Estimated by a model fitted to DFT

C-type Y2O3, Ge_Y-S_O complex by ML-HSE06 (remark: shallow levels aren't counted) -> (-2/-3) level measured from the valence band maximum 5.22 eV
alpha-Al2O3 (space group R-3c), single W atom replacing Al paired with Ti on the Al sublattice at nearest-neighbour distance by ML-HSE06 (remark: shallow levels aren't counted) -> -2/-3 level relative to the VBM 7.73 eV
wurtzite GaN, nearest-neighbor pair of a tungsten atom occupying a gallium site and carbon replacing a gallium atom by estimated HSE06 (remark: shallow levels aren't counted) -> position of the +4/+3 level above the VBM 0.89 eV
polar orthorhombic HfO2, first-neighbour pair formed by an extra Be atom between lattice sites and substitutional Al on the Hf site by ML-HSE06 (remark: shallow levels aren't counted) -> transition level above valence band (+1/-1) 4.72 eV
w-AlN, nearest-neighbour pair of substitutional As on the Al site and one Ti atom in place of a host Al atom by ML-predicted HSE06 -> stabilization energy of the pair in As_Al(-2) + Ti_Al(0) → As_Al–Ti_Al(-2) 0.92 eV
diamond, substitutional Pd on the C site and one B atom in place of a host C atom side by side by ML-HSE06 -> binding energy for B_C(-1) + Pd_C(0) → B_C–Pd_C(-1) 0.26 eV
germanium, P substituting for Ge paired with Te on the Ge site by estimated HSE06 -> stabilization energy of the pair in P_Ge(+1) + Te_Ge(+2) + 2 e⁻ → P_Ge–Te_Ge(+1) 0.33 eV
Si2N2O (space group Cmc21), Sn atom at an interstitial site, q = +2, orthorhombic by estimated r2SCAN -> activation energy for migration 0.87 eV
3C-SiC, substitutional F on the C site and a vacant C site side by side by ML-HSE06 (remark: shallow levels aren't counted) -> thermodynamic charge transition level (+2/+1) from the valence band 1.22 eV